Output of a DFT surrogate for possibly hypothetical materials:

A substitutional W impurity at the vanadium site (W_{V}) in Li8VNb7O24 [R3] was studied in ML-DD-RSH-CAM (remark: further charges may be stable), where its E(+1/0) - E_VBM equals 4.53 eV.
Within ML-r2SCAN with HSE06 band edges, Sn vacancy in Ga4SnS7 [Pc] (in the growth that favours it most) (remark: further charges may be stable) is found to have a ΔHf (EF = E_VBM + Eg/2) of 0.79 eV.
Mo5Be4Pd3 [R3m] was studied in ML-r2SCAN meta-GGA, where its compression modulus equals 219 GPa.
Cr3Ni6Ga [P4/nmm] was studied in ML-r2SCAN meta-GGA, where its Drude plasma energy ħΩ_p equals 2.30 eV.
K2LaIO6 [Fm-3m] (at 300 K) was studied in ML-r2SCAN meta-GGA, where its isotopically pure lattice thermal conductivity equals 3.5 W/(m K).
chalcopyrite ZnSnSb2(100) contacted by hexagonal La(0001) was studied in ML-r2SCAN+rVV10 with HSE06 band edges (remark: this method failed a lab check), where its ΦBn equals 0.20 eV.
HfMg2ZrTe2O12 [P21] (at 300 K) was studied in ML-r2SCAN meta-GGA, where its isotopically pure lattice thermal conductivity equals 6.7 W/(m K).
amorphous (Lu0.52B0.48)2O3 was studied in ML-r2SCAN+rVV10 (remark: a learned potential made the glass), where its ρ equals 6.48 g/cc.
Within ML-HSE06+SOC, the SiGe (Ge content 59.375%)/Ge interface (substrate: Ge(001)) (remark: this method failed a lab check) is found to have a conduction band offset Ec(second layer) − Ec(first layer) of 0.25 eV.
a film of rock-salt ThP(100) on cubic HfC(100) was studied in ML-r2SCAN+rVV10 (remark: this method failed a lab check), where its work of separation W_sep equals 1.73 J m⁻².
Within ML-r2SCAN+rVV10 with HSE06 band edges, cubic C(100) contacted by TiSi2(111) (Fddd) (remark: this method failed a lab check) is found to have a ΦBn of 4.22 eV.
Within ML-r2SCAN meta-GGA, the (001) surface of Mg2NiAu4 [I4/mmm] is found to have a work function Φ of 4.57 eV.
Within ML-HSE06 hybrid DFT, Ag5MnTe6 [C2/m] is found to have a predicted Eg of 0.00 eV.
a HfZr6SnO16(130) slab [Cmcm] was studied in ML-DFT (PBEsol), where its IP equals 6.65 eV.
Within ML-r2SCAN meta-GGA, amorphous S51Mg37Al12 oxynitride with 17% N (remark: a learned potential made the glass) is found to have an E_form of -2.30 eV/atom.
Within ML-r2SCAN+rVV10, 2L-Nb3WSe8 (remark: this method failed a lab check) is found to have an ideal work of separation of 0.371 J m⁻².
KTcO4 [Pbcn] was studied in ML-r2SCAN, quasi-harmonic to first order, where its direction-averaged linear expansion coefficient αL(300 K) computed with the r2SCAN functional equals 26.3 ppm/K.
RbGaSb4 [Pnma] (temperature: 300) was studied in ML-r2SCAN+rVV10, where its κL (avg., isotopically pure, 300 K, r2SCAN-BTE) equals 1.68 W/(m K).
Within ML-r2SCAN+U, a BaCoSnO4(010) slab [Pmc21] is found to have an IP of 4.44 eV.
Rh9Ni [P-62m] was studied in ML-DFT (PBEsol), where its compression modulus equals 288 GPa.
TiV3O9 [C2/m] was studied in ML-HSE06 hybrid DFT, where its high-frequency dielectric constant equals 5.20.
Ca at infinite dilution in Cr [Im-3m] was studied in ML-r2SCAN meta-GGA, where its solution energy E_sol (elemental solute reference) equals 3.74 eV.
Within ML-r2SCAN meta-GGA, TaPa3V4O20 [Pm] is found to have a high-frequency dielectric constant ε∞ (r2SCAN) of 4.03.
Within ML-r2SCAN meta-GGA, MgZrSe2 [P63/mmc] is found to have an εs of 20.1.